Machine-learning estimates for known or invented materials (not simulated directly).

| Compound | Space group | Functional | Elastic stiffness C33 [GPa] |
|---|---|---|---|
| Dy2Ti2SnGeRh2 | Pmmm | ML-r²SCAN | 173 |
| Ba2Sr9CaInFe2 | R-3m | ML-r²SCAN | 31 |
| ScFeW2 | P4mm | ML-r²SCAN | 207 |
| Cu2Ni2Ge5Au5 | Pmm2 | ML-r²SCAN | 172 |
| Ba3Cu8Sn4 | P63mc | ML-r²SCAN | 97 |
| SrMgAu2Ga | I-4m2 | ML-r²SCAN | 88 |
| LaHg2Se3 | P-3m1 | ML-r²SCAN+rVV10 | 54 |
| Ta2Co3Si2 | R3m | ML-r²SCAN | 398 |
| GdLiIn | P-62m | ML-r²SCAN | 67 |
| Y7Ga7CoNiIr7 | P2/m | ML-r²SCAN | 189 |
| Sr4OCl6 | P63mc | ML-r²SCAN+rVV10 and r²SCAN | 63 |
| GeSc4Te7 | C2/c | ML-r²SCAN+rVV10 | 74 |